Approximate values: calculated results with some random noise added.

As for 1L-HfS₂/1L-In2Se3-up (remark: this method failed a lab check: barrier for holes), the hole barrier from the lower sheet into the upper with approximate r2SCAN+rVV10 with HSE06 band edges comes out at 0.0 eV.
Here the hole barrier from the lower sheet into the upper for 1L-PbI₂/1L-Mo₀.₂₅W₀.₇₅S₂ (remark: this method failed a lab check: barrier for holes) is given by approximate r2SCAN+rVV10 with HSE06 band edges as about 0.9 eV.
What does approximate r2SCAN+rVV10 with HSE06 band edges give for the hole barrier from the lower sheet into the upper of 1L-Sb₂Te₃/1L-ZrNCl (remark: this method failed a lab check: barrier for holes)? about -2.11 eV.
The table lists the approximate r2SCAN+rVV10 with HSE06 band edges hole barrier from the lower sheet into the upper for 1L-In2Se3-oct/1L-GaSe (remark: this method failed a lab check: barrier for holes) as about 0.79 eV.
[approximate r2SCAN+rVV10 with HSE06 band edges] The hole barrier from the lower sheet into the upper for 1L-LaOBr/1L-WSe₂ (remark: this method failed a lab check: barrier for holes) is 3.03 eV.
Going by approximate r2SCAN+rVV10 with HSE06 band edges, the hole barrier from the lower sheet into the upper for 1L-GaSe/1L-Sb₂Te₂Se (remark: this method failed a lab check: barrier for holes) should be about 1.19 eV.
We consider 1L-In2Se3-oct/1L-PbI₂ (remark: this method failed a lab check: barrier for holes), for which the approximate r2SCAN+rVV10 with HSE06 band edges hole barrier from the lower sheet into the upper is 0.2 eV.
Checked the approximate r2SCAN+rVV10 with HSE06 band edges hole barrier from the lower sheet into the upper for 1L-InSe/1L-HfNBr (remark: this method failed a lab check: barrier for holes) and got about -0.09 eV.
Note that the approximate r2SCAN+rVV10 with HSE06 band edges hole barrier from the lower sheet into the upper for 1L-HfSe₃/1L-PtSe₂ (remark: this method failed a lab check: barrier for holes) is -0.10 eV.
For the hole barrier from the lower sheet into the upper for 1L-SnSe/1L-PbI₂ (remark: this method failed a lab check: barrier for holes), the approximate r2SCAN+rVV10 with HSE06 band edges value is about -1.7 eV.
Density functional theory with approximate r2SCAN+rVV10 with HSE06 band edges puts the hole barrier from the lower sheet into the upper for BiTeCl on PtO2 (remark: this method failed a lab check: barrier for holes) at -1.25 eV.
For a system consisting of BiOCl on InOBr (remark: this method failed a lab check: barrier for holes), the approximate r2SCAN+rVV10 with HSE06 band edges hole barrier from the lower sheet into the upper is 0.5 eV.
In approximate r2SCAN+rVV10 with HSE06 band edges, the hole barrier from the lower sheet into the upper associated with PtTeSe on SnS (remark: this method failed a lab check: barrier for holes) is 0.0 eV.
Method: approximate r2SCAN+rVV10 with HSE06 band edges; property: hole barrier from the lower sheet into the upper; structure: 1L-HgI₂/1L-MoSSe (remark: this method failed a lab check: barrier for holes); value: 0.9 eV.
Based on approximate r2SCAN+rVV10 with HSE06 band edges, the hole barrier from the lower sheet into the upper for PtSTe on SnS (remark: this method failed a lab check: barrier for holes) is estimated at about 0.34 eV.
In approximate r2SCAN+rVV10 with HSE06 band edges, the hole barrier from the lower sheet into the upper associated with ZrSeS on antimonene (remark: unreliable, as it has next to no gap; this method failed a lab check: barrier for holes) is 2.08 eV.
